| compound | space group | theory | remark | result |
|---|---|---|---|---|
| GdMg13Al4InO22 | P-1, triclinic | ML-r2SCAN meta-GGA | - | r2SCAN-calculated ε_inf 3.22 |
| a-S64W29Ga7 | - | ML-r2SCAN+rVV10 | a learned potential made the glass | formation energy E_f -0.64 eV/atom |
| SrAu2Al2 | I4/mmm, tetragonal | ML-r2SCAN meta-GGA | - | ħω_p 5.85 eV |
| Zn0.8125Mg0.1875Te/InAs0.5625P0.1875Sb0.25 on In0.25Ga0.75Sb(001) | - | ML-HSE06 + SOC | this method failed a lab check | conduction band offset (InAs0.5625P0.1875Sb0.25 relative to Zn0.8125Mg0.1875Te) -1.44 eV |
| CaFe2O4-type SrY2O4(001) covered by hexagonal Zr(10-10) | - | ML-r2SCAN+rVV10 with HSE06 band edges | this method failed a lab check | n-type barrier height 0.88 eV |
| a-Si0.63Al0.24B0.13O1.37N0.3 | - | ML-r2SCAN+rVV10 | a learned potential made the glass | formation energy E_f -2.55 eV/atom |
| interface between IrGa and H-terminated diamond(001) | - | ML-r2SCAN with HSE06 band edges | this method failed a lab check | n-type barrier height 4.91 eV |
| monolayer Bi2Se3 on HfSiS | - | ML-r2SCAN+rVV10 with HSE06 band edges | this method failed a lab check | n-type barrier height -0.56 eV |